Output of a DFT surrogate for real and hypothetical materials (not calculations):

Task: estimate the ML-r2SCAN meta-GGA result for SrCaFeO₃Cl [P4/nmm, #129].
Answer: ε_s 18.9

Q: What does ML-r2SCAN meta-GGA give for Th₂N₂Se [P3̄m1, #164]?
A: The ε_s is 21.0.

Q: What does ML-r2SCAN+U and HSE06 give for MgNi₃(CO₃)₄ [R32, #155]?
A: The ε_s is 7.4.

Q: What does ML-r2SCAN meta-GGA give for Cs₂SrF₄ [Pbam, #55]?
A: The ε_s is 7.5.

Q: What does ML-r2SCAN and HSE06 give for In₂NbO₅ [Cc, #9]?
A: The ε_s is 33.3.

Task: estimate the ML-r2SCANh result for In₂MoO₆ [P4₂/mnm, #136].
Answer: ε_s 38.7

Task: estimate the ML-r2SCAN meta-GGA result for HgP₂ [Pna2₁, #33].
Answer: ε_s 15.4

Q: What does ML-r2SCAN+U and HSE06 give for CaSiTi(PO4)3 [Cc]?
A: The ε_s is 7.8.

Task: estimate the ML-r2SCAN0 result for Ba₂Ac₉Sn₂F₂₇ [Pna2₁, #33].
Answer: ε_s 12.2

Task: estimate the ML-r2SCAN meta-GGA result for Mg₃Cd₂O₅ [P2₁/m, #11].
Answer: ε_s 16.6

Q: What does ML-r2SCAN+U give for CrTiO₃(OH) [Pmc2₁, #26]?
A: The ε_s is 20.6.

Q: What does ML-r2SCAN meta-GGA give for NaSr₅NpRhO₁₂ [P1̄, #2]?
A: The ε_s is 17.2.